{"formula": "Fd3̄m Mg₂GeO₄ (110)/Fm3̄m NaBr (110) interface", "xc": "ML-r2SCAN+rVV10", "remark": "this method failed a lab check", "work of separation [J/m^2]": 1.08}
{"formula": "P6₃/mmc V₂GaC (0001)/Cmc2₁ Gd₃GaO₆ (110) interface", "xc": "ML-r2SCAN+rVV10", "remark": "this method failed a lab check", "work of separation [J/m^2]": 1.91}
{"formula": "F4̄3m BP (110)/P4₂/m PdS (001) interface", "xc": "ML-r2SCAN+rVV10", "remark": "this method failed a lab check", "work of separation [J/m^2]": 1.45}
{"formula": "P2₁/c As₂S₃ (010)/P4̄m2 Ga₂AsP (100) [zincblende (110)] interface, lattice match 2", "xc": "ML-r2SCAN+rVV10", "remark": "this method failed a lab check", "work of separation [J/m^2]": 0.38}
{"formula": "I4/mmm Ca₄Sb₂O (001)/P4̄m2 Si₃Ge (110) [diamond structure (100)] interface", "xc": "ML-r2SCAN+rVV10", "remark": "this method failed a lab check", "work of separation [J/m^2]": 0.96}
{"formula": "P6₃mc CdS (101̄0)/Fm3̄m Tl₂PtCl₆ (100) interface", "xc": "ML-r2SCAN+rVV10", "remark": "this method failed a lab check", "work of separation [J/m^2]": 0.28}
{"formula": "I4/mmm In (101)/C2/c Y₂MoO₆ (110) interface", "xc": "ML-r2SCAN+rVV10", "remark": "this method failed a lab check", "work of separation [J/m^2]": 0.55}
{"formula": "Pm3̄m ScPt (110)/R3̄m RbNdS₂ (0001) interface", "xc": "ML-r2SCAN+rVV10", "remark": "this method failed a lab check", "work of separation [J/m^2]": 0.29}
{"formula": "Cmcm ZrSi₂ (010)/Fm3̄m Cu (100) interface, lattice match 3", "xc": "ML-r2SCAN+rVV10", "remark": "this method failed a lab check", "work of separation [J/m^2]": 3.37}
{"formula": "Fm3̄m Pd (100)/Pca2₁ CoAsS (010) interface", "xc": "ML-r2SCAN+rVV10", "remark": "this method failed a lab check", "work of separation [J/m^2]": 2.42}
{"formula": "F-43m BN(110) on Fm-3m RbI(110)", "xc": "ML-r2SCAN+rVV10", "remark": "this method failed a lab check", "work of separation [J/m^2]": 0.26}
{"formula": "P6/mmm SrPd5(0001) on I-42d CuGaS2(103)", "xc": "ML-r2SCAN+rVV10", "remark": "this method failed a lab check", "work of separation [J/m^2]": 2.16}